| Compound | Space group | Case | Method | Remark | Result |
|---|---|---|---|---|---|
| monoclinic RbBO3 | #14 | F replacing O (F_O) | ML-r²SCAN+rVV10 with HSE06 band edges | further charges may be stable | (0/-1) thermodynamic transition level below the conduction band edge 3.4 eV |
| tetragonal NaAuSe2 | #127 | evaluated at temperature T = 300 K | ML-r²SCAN+rVV10 | - | median heat-carrier lifetime 6 ps |
| Mg2Tl3VCuO11 | P-1 | at 300 K | ML-r²SCAN+U | - | median mean free path of heat carriers 17 nm |
| SmNi4B | P6/mmm | - | ML-DFT-r2SCAN | 4f moments left out | maximum local moment m_max 0.33 μB |
| CaLaSi2Mo3As2Ir | P4/nmm | - | ML-DFT-r2SCAN | - | R(450 nm) 47 % |
| tetragonal VNi3(001) grown on tetragonal yttrium disilicide (001) | - | - | ML-r²SCAN+rVV10 | - | ΔΦ (film relative to the substrate) 0.3 eV |
| orthorhombic CuY2F8 | #58 | evaluated at temperature T = 300 K | ML-DFT-r2SCAN | - | median heat-carrier lifetime 4.0 ps |
| monoclinic Ba3Zn3SF16 | #15 | (100) surface plane | ML-DFT-r2SCAN | - | offset of occupied surface levels above the VB edge 0.16 eV |
| tetragonal BaScIn2 | #123 | - | ML-DFT-r2SCAN | - | imaginary dielectric function ε2 (interband only) at 2 eV 19 |
| cubic ordered Ta0.5Nb0.5Bi2 | #216 | - | ML-DFT-r2SCAN | - | vl 3.4 km/s |
| monoclinic Pb2PaVO6 | #14 | - | ML-DFT-r2SCAN | - | r2SCAN Eg w/o SOC 0.9 eV |
| tetragonal Rb2OsBr4Cl2 | #139 | - | ML-r²SCAN+rVV10 shifted to the HSE06 gap | - | α_dir(589 nm) 0 per μm |
| Ir2PtRh | R3m | - | ML-DFT-r2SCAN | - | imaginary dielectric function ε2 (interband only) at 1.25 eV 52 |
| tetragonal In2GeTe | #122 | evaluated at temperature T = 300 K | ML-r²SCAN+rVV10 | - | upper cut-off frequency enclosing 50% of the integrated spectral thermal conductivity κ(ω) 28 cm-1 |
| MnRh14Co | P4/mmm | - | ML-DFT-r2SCAN | - | formation energy per atom including spin-orbit coupling -0.1 eV atom⁻¹ |
| tetragonal CaRuSn2Ge | #107 | - | ML-DFT-r2SCAN | - | elastic stiffness C33 129 GPa |
| AlOsP4 | P2/m | - | ML-r²SCAN+SOC | - | SOC-corrected r2SCAN band gap 0.3 eV |
| orthorhombic RuAu3 | #62 | - | ML-DFT-r2SCAN | - | imaginary part of the dielectric function at 633 nm 27 |
| tetragonal ScTaAl2Co2PdRu | #139 | - | ML-DFT-r2SCAN | - | real part of the dielectric function at 633 nm 10 |
| rhombohedral CuFe2Rh3S8 | #160 | evaluated at temperature T = 300 K | ML-DFT-r2SCAN | - | c-axis lattice thermal conductivity 9 W/mK |
| tetragonal Ge2Mg7In | #115 | - | ML-DFT-r2SCAN | - | elastic stiffness C66 31 GPa |
| VCo2Ir | P4/mmm | - | ML-DFT-r2SCAN | - | imaginary dielectric function ε2 (interband only) at 5 eV 6.8 |
| Hf2NbP2 | P4/mbm | - | ML-DFT-r2SCAN | - | −Re(ε)/Im(ε) at a wavelength of 633 nm 0.1 |
| cubic LiCd2ReO6 | #225 | evaluated at temperature T = 300 K | ML-DFT-r2SCAN | - | κL 1.8 W/mK |
| tetragonal Al2Zn2Cr2FeRu | #99 | - | ML-DFT-r2SCAN | - | atomic volume 13 Å³/atom |
| Al-terminated Nb2AlC(0001)–strontium(111) interface | - | - | ML-r²SCAN+rVV10 | this method failed a lab check | Young contact angle θY 0 deg |
| tetragonal Hf2Mn4Nb14NiAu | #123 | - | ML-DFT-r2SCAN | - | energy of cohesion 5.7 eV atom⁻¹ |
| tetragonal LuSb2Si2 | #139 | - | ML-DFT-r2SCAN | - | lattice vibrational free energy at 1000 K -429 meV per atom |
| CaIn2TiO6 | C2/c | - | ML-r²SCAN+SOC | - | valence-band spin-splitting coefficient α 0.000 eV Å |
| Mg2Ge2IrRu | P4/nmm | - | ML-DFT-r2SCAN | - | imaginary dielectric function ε2 (interband only) at 1.25 eV 16 |
| triclinic La21Al5Ga35Ni2 | #2 | - | ML-DFT-r2SCAN | - | imaginary dielectric function ε2 (interband only) at 5 eV 7.9 |
| tetragonal VNiIr2 | #123 | - | ML-DFT-r2SCAN | - | interconnect figure of merit ρλ 10 ×10⁻¹⁶ Ω m² |